Approximate values from a learned model.

amorphous 73.4SiO2–15.2Al2O3–11.4P2O5 (mol%)
functional: ML-r2SCAN meta-GGA
remark: a learned potential made the glass
static dielectric constant: 4.28

K3BAs2 (C2/c), Ge(As)
functional: ML-r²SCAN+rVV10 with HSE06 band edges
remark: further charges may be stable
transition level above valence band (0/-1): 1.15 eV

In2MoHf3 (Cmmm), (100) facet
functional: ML-r2SCAN meta-GGA
surface energy: 1.75 J/m2

NdVO4 (P-43n)
functional: ML-r²SCAN+U
bulk modulus: 128 GPa

SrIn2Te3Se (P21/m)
functional: ML-HSE06+D3
estimated band gap: 1.53 eV

Ca2AuP (P21/m), (10-2) surface
functional: ML-r2SCAN meta-GGA
surface energy: 0.69 J/m2

Lu2Ba3O5S (P4/mmm)
functional: ML-r²SCAN+rVV10
estimated band gap: 3.14 eV

Y4O3 (R-3m), (0001) facet
functional: ML-r²SCAN+D4
surface energy: 1.08 J/m2

Al5Ir2Sm (Immm), (103) facet
functional: ML-RPBE
adsorption energy of CO by RPBE: -1.31 eV

molybdenum mononitride (P63/mmc)
functional: ML-r2SCAN meta-GGA
mean linear thermal expansion at 300 K: 6.5 ppm/K

interface of Si1−xGex (x = 0.65625) with Si1−xGex (x = 0.53125), coherently strained to (001)-oriented Ge
functional: ML-HSE06 + spin-orbit coupling
remark: this method failed a lab check
electron barrier from the first layer into the second: -0.13 eV

ThNa2I4Br2 (P42/mnm)
functional: ML-r²SCAN+rVV10
estimated band gap: 3.40 eV